Surrogate-model predictions

At the ML-HSE06 hybrid DFT level, the F-Cr pair (F_i–Cr_i) in alpha-quartz SiO2 in No. 154 shows a binding energy for neutral defects (positive means attraction) of 4.38 eV.
At the surrogate HSE06 hybrid DFT level, the Ni-Li pair (Ni_i–Li_i) in baddeleyite-type HfO2 (remark: shallow levels aren't counted) shows an E_CBM - E(+1/0) of 0.68 eV.
At the surrogate HSE06 hybrid DFT level, Be on Cu's site next to Si on Cu's site in Cu2O in Pn-3m shows a binding energy for neutral defects (positive means attraction) of 0.68 eV.
At the estimated HSE06 hybrid DFT level, the Sc-Sc pair (Sc_Zn–Sc_Zn) in B4 ZnO shows a binding energy for (Sc_Zn–Sc_Zn) (q = +2) from Sc_Zn (q = +1) + Sc_Zn (q = +1) (positive means attraction) of -0.4 eV.
According to surrogate HSE06 hybrid DFT, a pair made of vanadium at an interstitial site and N at an interstitial site in diamond cubic Si has a binding energy for (N_i–vanadium_i) (q = +1) from N_i (q = 0) + vanadium_i (q = +1) (positive means attraction) of 2.13 eV.
At the estimated HSE06 hybrid DFT level, the N-Zr pair (N_i–Zr_Ti) in antiferrodistortive TiSrO3 shows a binding energy for (Zr_Ti–N_i) (q = -1) from Zr_Ti (q = 0) + N_i (q = -1) (positive means attraction) of 0 eV.
At the ML-HSE06 hybrid DFT level, the F-C pair (F_O–C_Si) in hafnon (HfSiO4) (remark: shallow levels aren't counted) shows an E(-1/-3) - E_VBM of 6.46 eV.
According to ML-predicted HSE06 hybrid DFT, the Sc-Lu pair (Sc_Zn–Lu_Zn) in zinc-blende ZnS in No. 216 (remark: shallow levels aren't counted) has an E_CBM - E(+2/+1) of 0.74 eV.
At the ML-estimated HSE06 hybrid DFT level, the Li-I pair (Li_i–I_O) in monoclinic ZrO2 shows a binding energy for Fermi level at the host's own trapped hole's level (positive means attraction) of -0.11 eV.
According to ML-estimated HSE06 hybrid DFT, the Li-Hf pair (Li_In–Hf_Ga) in CuAu-I ordered In0.5Ga0.5As in No. 115 (ordered alloy) has a binding energy for EF at the CBM (positive means attraction) of 0.61 eV.
According to ML-estimated HSE06 hybrid DFT, the Sr-C pair (Sr_Al–C_As) in zinc-blende AlAs in No. 216 has a binding energy for (C_As–Sr_Al) (q = -1) from C_As (q = -1) + Sr_Al (q = 0) (positive means attraction) of 0.55 eV.
At the ML-estimated HSE06 hybrid DFT level, a pair made of vanadium at an interstitial site and a C interstitial in C in No. 227 shows a binding energy for EF at midgap (positive means attraction) of 4.74 eV.
According to ML-predicted HSE06 hybrid DFT, As on Ge's site next to Zn on Ge's site in diamond-cubic Ge in Fd-3m has a binding energy for (As_Ge–Zn_Ge) (q = -1) from As_Ge (q = +1) + Zn_Ge (q = -2) (positive means attraction) of 0.87 eV.
At the ML-estimated HSE06 hybrid DFT level, a pair made of a vanadium dopant on a Si site and a Bi dopant on a Si site in 4H-SiC (remark: shallow levels aren't counted) shows an E(+2/+1) - E_VBM of 0.62 eV.
According to ML-predicted HSE06 hybrid DFT, the In-B pair (In_Al–B_Al) in wurtzite AlN in No. 186 has a binding energy for (B_Al–In_Al) (q = +1) from B_Al (q = +1) + In_Al (q = 0) (positive means attraction) of 0.28 eV.
According to surrogate HSE06 hybrid DFT, Ge migration by the interstitial mechanism in Al2O3 in R-3c (corundum, charge +2) has a migration barrier of 2.4 eV.